Crystal, Symmetry, Method, Absorptive part of the interband relative permittivity at 5 eV
Ba7Mg5Si8, Cmmm, ML-r2SCAN, 5.42
PtLaAgGe, F-43m, ML-r2SCAN, 8.9
Hf3Pd2Zn9, P3_1, ML-r2SCAN, 10.0
Ho5GaS4, I4/m, ML-r2SCAN, 4.87